Output of a DFT surrogate.

Q: What does ML-r²SCAN+rVV10 with HSE06 band edges give for tetragonal CdAs$_2$ (110) covered by tetragonal CoPt (001) (remark: this method failed a lab check)?
A: The electron barrier is 0.14 eV.

Q: What does ML-r²SCAN give for Sc$_2$Ti$_2$N$_3$ (space group R$\bar{3}$m, No. 166)?
A: The predicted band gap is 0.00 eV.

Q: What does ML-r²SCAN+U give for In$_7$Ge$_9$O$_{24}$ (space group P1, No. 1)?
A: The electron effective mass is 1.79 m_e.

Task: estimate the ML-HSE result for a-S$_{56}$Sb$_{19}$Se$_{15}$Si$_{10}$ (remark: a learned potential made the glass).
Answer: predicted gap without tail states 2.52 eV

Q: What does ML-r²SCAN give for Dy3Mg2Al2Zn2In2 (space group Immm) (remark: 4f levels left out)?
A: The predicted band gap is 0.00 eV.

Task: estimate the ML model of a learned potential result for amorphous Ta60As40 oxynitride with 35% N.
Answer: density 6.09 g/cm³

Task: estimate the ML-DD-RSH-CAM result for P on Si's site in Zn2Si2SbAs3 (space group C2) (remark: further charges may be stable).
Answer: transition level above valence band (+1/0) 1.09 eV

Q: What does ML-r²SCAN with HSE06 band edges give for a vacant Se site (VSe) in Ca$_2$SiSe$_4$ (space group P2$_1$/m, No. 11) (under the most favorable growth conditions for the defect) (remark: further charges may be stable)?
A: The formation energy with Fermi level in mid gap is 1.65 eV.

Task: estimate the ML-r²SCAN result for Zr5CoPd4 (space group P4/mmm).
Answer: plasma frequency 4.35 eV

Task: estimate the ML model of a learned potential result for a-Se$_{85}$Si$_8$Te$_7$.
Answer: density 4.00 g/cm³

Task: estimate the ML-r²SCAN result for SrSn7P10 (space group P1) (at 300 K).
Answer: isotopically pure lattice thermal conductivity 1.14 W/(m K)

Task: estimate the ML-r²SCAN+U result for Co and Rh on each other's sites in SrCoRh4S8 (space group C2/m) (charge: 0).
Answer: energy to exchange two nearby atoms 0.32 eV

Q: What does ML-r²SCAN+rVV10 give for Fr$_3$KSi$_2$Te$_8$ (space group P2$_1$, No. 4)?
A: The hole mass is 2.32 m_e.

Q: What does ML-HSE06 with spin-orbit coupling where it matters, over all directions give for Mg$_6$Zr$_3$Ti$_2$Zn$_4$Si$_5$N$_{20}$ (space group I$\bar{4}$, No. 82)?
A: The electron effective mass is 0.93 m_e.

Q: What does ML-DD-r²SCANH with spin-orbit coupling give for Zn$_4$GeSiS$_4$ (space group R3m, No. 160)?
A: The predicted band gap is 2.19 eV.

Q: What does ML-r²SCAN give for the (10$\bar{1}$) surface of Al$_2$SiAs (space group C2/m, No. 12)?
A: The work function is 4.56 eV.

Task: estimate the ML-HSE06 + spin-orbit coupling result for In0.625Ga0.375As0.6875P0.3125/InAs0.75P0.25 on InAs0.75P0.25(001) (remark: this method failed a lab check).
Answer: electron barrier from the first layer into the second -0.07 eV

Task: estimate the ML-r²SCAN result for Ag$_4$PbO$_4$ (space group P$\bar{1}$, No. 2) (remark: without LO-TO splitting).
Answer: highest zone-center phonon 547 cm-1

Q: What does ML-HSE give for Na$_2$Zn$_{11}$S$_{12}$ (space group P$\bar{4}$m2, No. 115)?
A: The electronic permittivity is 4.90.

Task: estimate the ML-r²SCAN+rVV10 result for Sr$_4$Se$_3$S (space group Pm$\bar{3}$m, No. 221).
Answer: formation energy -2.41 eV/atom

Task: estimate the ML-r²SCAN result for Ag3Ba on amorphous ZrO2 (remark: a learned potential made the glass; this method failed a lab check).
Answer: effective work function 3.54 eV

Task: estimate the ML-r²SCAN+rVV10 result for orthorhombic GeAsSe (001) with a cubic KMgF$_3$ (100) overlayer (remark: this method failed a lab check).
Answer: work of separation 0.32 J/m²

Task: estimate the ML-r²SCAN result for the (112) surface of CaMg$_6$Ni$_6$ (space group Immm, No. 71).
Answer: surface energy 1.27 J/m2

Q: What does ML-r²SCAN with HSE06's shift give for a-Sc$_2$O$_3$-La$_2$O$_3$-CaO (22.5 mol% La$_2$O$_3$ and 19.8 mol% CaO, balance Sc$_2$O$_3$) (remark: a learned potential made the glass; this method failed a lab check)?
A: The predicted Tauc gap is 5.29 eV.